Machine-learning estimates, not calculations

1. rhombohedral Bi3Se4 (0001) grown on trigonal MgBr2 (0001): surrogate r2SCAN+rVV10 (remark: this method failed a lab check: work of separation) work of separation 0.18 J/m2
2. CsCl-type HoHg (100) grown on tetragonal BaWO4 (001): surrogate r2SCAN+rVV10 (remark: this method failed a lab check: work of separation) work of separation 1.61 J/m2
3. R-3m Ti5Al2C3(0001) on R3m NiS(11-20): surrogate r2SCAN+rVV10 work of separation 4.1 J/m2
4. C49 ZrSi2 (010) grown on orthorhombic AlGaN2 (110) [wurtzite (10-10)]: surrogate r2SCAN+rVV10 (remark: this method failed a lab check: work of separation) work of separation 2.34 J/m2